Q: What does ML-r2SCAN give for monoclinic Bi2NbO5 [P2, monoclinic]?
A: The E_g (r2SCAN, no SOC) is 0.45 eV.

Q: What does ML-r2SCAN give for rhombohedral LaPtGa4Si2 [R-3m, rhombohedral]?
A: The C44 is 44.1 GPa.

Task: estimate the ML-r2SCAN+U result for Ca3Mn2P4O14 [P1].
Answer: minimum lattice thermal conductivity κ_min 1.29 W/mK

Q: What does ML-r2SCAN give for tetragonal Y6Mg15Al3Sn [P42/mmc, tetragonal]?
A: The reflectivity (450 nm) is 59.9 %.

Q: What does ML-r2SCANh give for tetragonal ZnSiP2 [I-42d, tetragonal]?
A: The estimated minimum direct energy gap is 2.02 eV.

Q: What does ML-r2SCAN give for Sc7Mo12TcO48 [P1]?
A: The magnetization is 0.023 T.

Q: What does ML-r2SCAN give for tetragonal Th4Fe3CuPt4 [P4/nmm, tetragonal]?
A: The net magnetic moment μ is 0.001 μ_B/atom.

Q: What does ML-r2SCAN give for Ti6ZnPtO [Cmce]?
A: The N(E_F) is 0.66 per eV per atom.

Q: What does ML-r2SCAN give for monoclinic Mn2Au3Zn [P2/m, monoclinic]?
A: The reflectivity (633 nm) is 63.0 %.

Q: What does ML-r2SCAN give for CsVO4 [P42/n] (at 300 K)?
A: The median phonon lifetime (heat-carrying modes) is 2.33 ps.

Task: estimate the ML-r2SCAN+U result for orthorhombic Na4LiCoF8 [Cmmm, orthorhombic].
Answer: longitudinal elastic wave velocity (v_l) 5.26 km s⁻¹

Q: What does ML-r2SCAN give for tetragonal SrLaZnIn [P4mm, tetragonal]?
A: The resistivity scaling figure of merit ρλ for the best axis is 18.8 ×10⁻¹⁶ Ω m².

Q: What does ML-r2SCAN give for triclinic BaY2WTe6 [P-1, triclinic]?
A: The reflectivity (550 nm) is 31.2 %.

Q: What does ML-r2SCAN and HSE06 give for monoclinic K4Cu3F10 [C2, monoclinic]?
A: The C13 is 34 GPa.

Task: estimate the ML-r2SCAN result for orthorhombic CaNiSb4Pd [Cmc21, orthorhombic].
Answer: resistivity scaling figure of merit ρλ for the best axis 18.0 ×10⁻¹⁶ Ω m²

Task: estimate the ML-DD-r2SCANH with spin-orbit coupling result for orthorhombic C4H16Br6N2Sn [Pnnm, orthorhombic].
Answer: difference between the lowest direct and fundamental band gaps (E_dir − E_g) in DD-r2SCANH 0.015 eV

Task: estimate the ML-r2SCAN result for tetragonal Hf4Ru5Pt [P4/mmm, tetragonal].
Answer: reflectance at the dip minimum 47.0 %

Q: What does ML-r2SCAN give for rhombohedral Ni3C [R-3c, rhombohedral]?
A: The phonon contribution to the Helmholtz free energy (T = 200 K) is 41.7 meV per atom.

Q: What does ML-r2SCAN+rVV10 give for melt-quenched amorphous silicon hafnium boron oxide (Hf/(Si+Hf+B) = 0.35, B/(Si+Hf+B) = 0.05) (remark: a learned potential made the glass)?
A: The average number of nearest neighbors per cation is 4.56.

Q: What does ML-r2SCAN give for monoclinic SrGaTa2N4 [P2/m, monoclinic]?
A: The C13 is 92 GPa.

Q: What does ML-r2SCAN give for LiEuPS4 [I41/acd] (at 300 K)?
A: The median mean free path of heat carriers is 46 nm.

Q: What does ML-r2SCAN+rVV10 shifted to the HSE06 gap give for monoclinic Ba6Si2NF [P21/c, monoclinic]?
A: The threshold energy for direct absorption of 1 per micrometer is 0.82 eV.

Q: What does ML-r2SCAN give for Sr3Ag2Fe2O5Te2 [Pna21]?
A: The slope of ln(magnetic moment) vs. ln(volume) is 0.15.

Q: What does ML-r2SCAN give for orthorhombic ordered Ba0.5Sr0.5Pd [Pmc21, orthorhombic]?
A: The density ρ is 6.33 g/cm^3.